These calculated values have been blurred a little, so none is exact.

Approximate DFT (r2SCAN) | Bi incorporated on Ge or Si sites at the boundary between the Si0.5Ge0.5 layer and the underlying Si(110) (0.6×10¹⁴ atoms/cm²) (remark: the alloy is an ordered stand-in) | segregation energy (from the interior of Si) | 0.00 eV
The approximate hybrid DFT (HSE06) number for the migration barrier (along [0 0 1]) of interstitial arsenic diffusion in ordered ferroelectric HfZrO4 (q=-1) is about 0.35 eV.
Result for Al- or Ga-site Ge at the Al0.5Ga0.5As-on-GaAs(001) interface (1.56×10¹⁴ atoms/cm²), approximate DFT (r2SCAN) level, segregation energy (from the interior of Al0.5Ga0.5As): -0.1 eV.
Based on approximate hybrid DFT (HSE06), the binding energy (positive if they attract) (between neutral defects) for a missing oxygen atom complexed with an interstitial hydrogen atom in anatase (TiO2) (remark: the atom fills the vacancy) is estimated at about 0.63 eV.
According to approximate HSE06 (VASP, unrelaxed), the segregation energy from the bulk for the Si0.5Ge0.5/amorphous Ti0.50(Si,Ge)0.50 interface (sample 12) with P in place of Si at site 2 of layer 3 (neighboring atoms: 2 Ge and 2 Si) equals about -0.73 eV.
The value we adopt for the approximate DFT (r2SCAN) partition energy (inside Ge less inside Si) of interstitial Na at the Ge/Si(111) interface (1.95×10¹⁴ atoms/cm²) is -0.13 eV.
The value we adopt for the approximate hybrid DFT (HSE06) binding energy (positive if they attract) (v_O(-1) + H_i(-1) → v_O–H_i(-2)) of a missing oxygen atom complexed with an interstitial hydrogen atom in monoclinic ZrO2 is 0.75 eV.
Going by approximate DFT (r2SCAN), the segregation energy (from the interior of In0.25Ga0.75N) for carbon substituted for nitrogen at the interface of In0.25Ga0.75N grown on GaN(0001) (2.85×10¹⁴ atoms/cm²) should be -0.03 eV.
System: Ba in Au at 550 K; functional: approximate DFT (r2SCAN); free energy of segregation to grain boundaries: -2.09 eV.
As for a missing oxygen atom in Hf1 O4 Zr1 (Pc, atomically ordered alloy), the transition level above valence band (-1/-2) with approximate PBE0 comes out at 6.1 eV.
Turning to the ZnSe1−xTex (x = 0.1875)/ZnxCd1−xS (x = 0.375) interface on GaAs(001), the approximate HSE06 + spin-orbit coupling hole barrier from the first layer into the second amounts to 0.98 eV.
With the approximate hybrid DFT (HSE06) functional, the transition level above valence band (-3/-4) for substitutional zinc on the gallium site complexed with a missing gallium atom in zinc-blende GaSb works out to 0.27 eV.
Turning to H migration by the interstitial mechanism in LaAlO3 (R-3c, rhombohedral, charge +1), the approximate hybrid DFT (HSE06) migration barrier (in all three dimensions) amounts to 0.2 eV.
